Surrogate-model predictions

crystal; space group; case; method; result
zinc-blende GaAs; F-43m; Re on Ga's site next to interstitial Co; ML-predicted HSE06 hybrid DFT; binding energy Eb (energy cost of separating the pair) for neutral pair from neutral constituents 0.77 eV
HfO2; Pca21; W on Hf's site next to interstitial Fe; surrogate HSE06 hybrid DFT; binding energy Eb (energy cost of separating the pair) for W(Hf)⁰ + Feᵢ⁰ -> (W(Hf)-Feᵢ)⁰ 0.51 eV
MgO; -; substitutional As impurity at the Mg site neighboring a substitutional Br impurity at the O site; ML-predicted HSE06 hybrid DFT; binding energy Eb (energy cost of separating the pair) for As(Mg)⁻ + Br(O)⁻ -> (As(Mg)-Br(O))²⁻ 1.99 eV
Ge; -; substitutional As atom neighboring a substitutional F atom; ML-HSE06 hybrid DFT; binding energy Eb (energy cost of separating the pair) for As(Ge)⁺ + F(Ge)⁻ + e⁻ -> (As(Ge)-F(Ge))⁻ 1.41 eV
3C-SiC; -; substitutional Ge impurity at the Si site neighboring a H interstitial; ML-predicted HSE06 hybrid DFT; binding energy Eb (energy cost of separating the pair) for Ge(Si)⁰ + Hᵢ⁺ -> (Ge(Si)-Hᵢ)⁺ 0.13 eV
ordered Hf₀.₅Zr₀.₅O₂; Pc, monoclinic; substitutional Y impurity at the Hf site neighboring a Fe interstitial, ordered alloy structure; estimated HSE06 hybrid DFT; binding energy Eb (energy cost of separating the pair) for Y(Hf)⁻ + Feᵢ³⁺ -> (Y(Hf)-Feᵢ)²⁺ 0.67 eV
bixbyite In₂O₃; Ia3̄, cubic; substitutional Mn impurity at the In site neighboring a K interstitial; ML-estimated HSE06 hybrid DFT; binding energy Eb (energy cost of separating the pair) for Fermi level at the host's own trapped hole's level -0.62 eV
cubic Sc₂O₃; -; substitutional Sr impurity at the Sc site neighboring a Cl interstitial; surrogate HSE06 hybrid DFT; binding energy Eb (energy cost of separating the pair) for EF at midgap 0.62 eV